Task: estimate the ML-r2SCAN result for PrY3Fe2Si6Rh2 in P4mm.
Answer: fraction of daylight transmitted by a 10-nm-thick film 30.0 %

Task: estimate the ML-r2SCAN result for Th2Pd2Cu in Immm.
Answer: fraction of daylight transmitted by a 10-nm-thick film 29.3 %

Task: estimate the ML-r2SCAN result for Sr2Pd3AuTa4 in P-3.
Answer: fraction of daylight transmitted by a 10-nm-thick film 27.9 %

Q: What does ML-r2SCAN give for NiHf2Ge in Cmcm?
A: The fraction of daylight transmitted by a 10-nm-thick film is 29.7 %.

Task: estimate the ML-r2SCAN result for AgTi5Al2 in Pbam.
Answer: fraction of daylight transmitted by a 10-nm-thick film 22.2 %

Task: estimate the ML-r2SCAN result for Y2ScNiCu2Al3 in Amm2.
Answer: fraction of daylight transmitted by a 10-nm-thick film 25.5 %

Q: What does ML-r2SCAN give for Fe4Pd6Pt5Rh3 in P3m1?
A: The fraction of daylight transmitted by a 10-nm-thick film is 17.3 %.

Q: What does ML-r2SCAN+rVV10 give for Ta2NiSe6 in P63mc?
A: The fraction of daylight transmitted by a 10-nm-thick film is 43.1 %.

Q: What does ML-r2SCAN give for TaVBPd9 in Fmm2?
A: The fraction of daylight transmitted by a 10-nm-thick film is 15.4 %.

Q: What does ML-r2SCAN give for SrScIrPt in Pmn21?
A: The fraction of daylight transmitted by a 10-nm-thick film is 30.0 %.

Q: What does ML-r2SCAN give for MgZrAu in P-62m?
A: The fraction of daylight transmitted by a 10-nm-thick film is 24.1 %.

Q: What does ML-r2SCAN give for Ca9Mg3Ru16Rh8 in P212121?
A: The fraction of daylight transmitted by a 10-nm-thick film is 18.6 %.